{"compound": "La0.5Y0.5LuO3/Ba0.5Pb0.5ZrO3 (substrate: AgNbO3(001))", "method": "an ML model of a dielectric-dependent hybrid+SOC", "remark": "this method failed a lab check", "conduction band step from La0.5Y0.5LuO3 to Ba0.5Pb0.5ZrO3 [eV]": -2.44}
{"compound": "CsNaHf2O8", "space_group": "P1", "method": "ML-HSE06", "estimated band-gap energy [eV]": 5.03}
{"compound": "Au2 Sn1 Zr1", "space_group": "Fm-3m", "system": "(110) surface", "method": "ML-r²SCAN", "CO adsorption energy using the regularized-restored SCAN (r²SCAN) functional [eV]": -1.40}
{"compound": "single-layer PtS2 in contact with NbS2", "method": "ML-r2SCAN+rVV10", "work of adhesion W_adh for rigid separation [J/m^2]": 0.29}